Estimates for ideal, clean interfaces

With ML-r2SCAN+rVV10, we obtain for P-3m1 Tm2O2S(0001) on P3121 AlPO4(0001) a W_sep of 1.45 J m⁻².
With ML-r2SCAN+rVV10, we obtain for tin(100)/chromium monoboride (111) a W_sep of 1.94 J m⁻².
With ML-r2SCAN+rVV10, we obtain for niobium(110)/strontium titanate (100) (remark: this method failed a lab check: work of separation) a W_sep of 2.78 J m⁻².
With ML-r2SCAN+rVV10, we obtain for AuSn4(110)/potassium bromide (100) (remark: this method failed a lab check: work of separation) a W_sep of 0.25 J m⁻².
With ML-r2SCAN+rVV10, we obtain for the interface between silver(111) and indium tantalate (−111) (remark: this method failed a lab check: a work of adhesion's change between two substrates) a W_sep of 0.77 J m⁻².
With ML-r2SCAN+rVV10, we obtain for TiAlN2(110) [rock salt (100)]/silver phosphate (100) (remark: this method failed a lab check: work of separation) a W_sep of 2.09 J m⁻².
With ML-r2SCAN+rVV10, we obtain for the interface between bismuth(0001) and Mo-ended trimolybdenum silicide (110) (remark: this method has passed no lab check, and failed one on pairs that react) a W_sep of 2.64 J m⁻².
Calculations on Sr2Nb5O9(001)/HfIr3(100) with ML-r2SCAN+rVV10 yield a W_sep of 2.32 J m⁻².
Calculations on NbPd3(101)/hafnium disilicide (001) with ML-r2SCAN+rVV10 yield a W_sep of 3.82 J m⁻².
With ML-r2SCAN+rVV10, we obtain for hexagonal niobium nitride (10-12)/platinum manganese (101) a W_sep of 3.44 J m⁻².
With ML-r2SCAN+rVV10, we obtain for zinc(0001)/PdHg(101) a W_sep of 1.73 J m⁻².
Calculations on TaRu(101)/ruthenium dioxide (101) with ML-r2SCAN+rVV10 yield a W_sep of 4.4 J m⁻².
With ML-r2SCAN+rVV10, we obtain for NaHoS2(10-14)/zinc tin arsenide (110) a W_sep of 0.58 J m⁻².
Calculations on C2/m Ni3Sn4(100) on Pbam Y4C5(010) with ML-r2SCAN+rVV10 yield a W_sep of 2.66 J m⁻².
Calculations on Gd2BiO2(103)/Ba3Nb2O8(01-12) with ML-r2SCAN+rVV10 (remark: this method failed a lab check: work of separation) yield a W_sep of 1.12 J m⁻².
Calculations on P6322 Ni3N(10-11) on P63/mmc Ti3Al(10-10) with ML-r2SCAN+rVV10 yield a W_sep of 5.17 J m⁻².
Calculations on tantalum digermanide (0001)/V6Si5(110) with ML-r2SCAN+rVV10 yield a W_sep of 3.4 J m⁻².
With ML-r2SCAN+rVV10, we obtain for the interface between palladium(111) and yttrium monosilicide (010) (remark: this method has passed no lab check, and failed one on pairs that react) a W_sep of 3.59 J m⁻².
Calculations on Nb3B2(100)/hafnium silicate (100) with ML-r2SCAN+rVV10 (remark: this method failed a lab check: work of separation) yield a W_sep of 2.02 J m⁻².
Calculations on zirconium disilicide (010)/iron(110) with ML-r2SCAN+rVV10 yield a W_sep of 4.71 J m⁻².
Calculations on P42/mnm TaO2(110) on I4/mcm Fe2B(001) with ML-r2SCAN+rVV10 yield a W_sep of 2.39 J m⁻².
Calculations on lead selenide (110)/tribarium silicate (112) with ML-r2SCAN+rVV10 yield a W_sep of 0.73 J m⁻².
With ML-r2SCAN+rVV10, we obtain for Sc(0001) on Y2SiO5(001) (X2 oxyorthosilicate structure) (remark: this method failed a lab check: a work of adhesion's change between two substrates) a W_sep of 1.64 J m⁻².
With ML-r2SCAN+rVV10, we obtain for ScNi2(110)/niobium(110) a W_sep of 4.27 J m⁻².
With ML-r2SCAN+rVV10, we obtain for vanadium(100)/LaMg3(100) a W_sep of 2.18 J m⁻².
With ML-r2SCAN+rVV10, we obtain for Pnma PdGe(101) on Im-3m Fe(110) a W_sep of 3.65 J m⁻².
Calculations on Pnma CaZrO3(001) on Fm-3m NaCl(100) with ML-r2SCAN+rVV10 yield a W_sep of 0.48 J m⁻².
Calculations on tin(101)/LuPd(110) with ML-r2SCAN+rVV10 yield a W_sep of 2.1 J m⁻².
Calculations on zirconium diboride (11-20)/iridium oxide (101) with ML-r2SCAN+rVV10 yield a W_sep of 4.18 J m⁻².
With ML-r2SCAN+rVV10, we obtain for P21/m HfTe3(001) on Fd-3m LaRu2(100) a W_sep of 1.61 J m⁻².
With ML-r2SCAN+rVV10, we obtain for hexagonal niobium nitride (10-10)/SrZn2As2(10-11) (remark: this method failed a lab check: work of separation) a W_sep of 0.79 J m⁻².
With ML-r2SCAN+rVV10, we obtain for CuRhO2(01-12)/KGa3(112) a W_sep of 1.6 J m⁻².